formula  space group  system  theory  remark  result
Mg<sub>2</sub>HfGe<sub>5</sub>Se<sub>12</sub>  P312  Ge and Mg on each other's sites, charge: 0  ML-r²SCAN+rVV10  -  energy required to interchange two atoms on nearby lattice sites 0.39 eV
Ag alloyed with Cl (T = 750 K)  -  -  ML-r2SCAN meta-GGA  -  Gibbs energy of GB segregation -0.48 eV
In0.3125Ga0.6875As0.8125Sb0.1875/MgSe on InP(001)  -  -  ML-HSE06 + SOC  this method failed a lab check  conduction band offset E<sub>c</sub>(MgSe) − E<sub>c</sub>(In<sub>0.3125</sub>Ga<sub>0.6875</sub>As<sub>0.8125</sub>Sb<sub>0.1875</sub>) 0.92 eV
AgMo on amorphous HfO2  -  -  ML-r2SCAN meta-GGA  a learned potential made the glass; this method failed a lab check  gate electrode EWF 3.86 eV
SrCo15Si16  Cmc21  -  ML-r2SCAN meta-GGA  -  enthalpy of formation -0.39 eV atom⁻¹
LaNO<sub>4</sub>  I4<sub>1</sub>/amd  -  ML-r2SCAN meta-GGA  -  ε(0) 9.4
hexagonal ZrB<sub>2</sub>(0001) covered by tetragonal Ba<sub>4</sub>Sb<sub>2</sub>O(001)  -  -  ML-r²SCAN+rVV10  this method failed a lab check  work of separation W<sub>sep</sub> 1.84 J m⁻²
amorphous Ba78Pb22 oxide  -  -  ML-r²SCAN+rVV10  a learned potential made the glass  elastic modulus 34.1 GPa
Fe2NiLiRh  P4/mmm  -  ML-r2SCAN meta-GGA  -  shear modulus μ 67 GPa
Ba<sub>3</sub>SnO  Pm-3m  O hopping between interstitial positions, path: the easiest  ML-r²SCAN+rVV10 on a learned potential's paths  -  diffusion barrier 0.57 eV
SiCo3  I4/m  -  ML-r2SCAN meta-GGA  -  estimated bandgap energy 0.00 eV
amorphous Al76La24 oxynitride with 20% N  -  -  ML-r²SCAN+rVV10  a learned potential made the glass  density (d) 4.13 g/cm3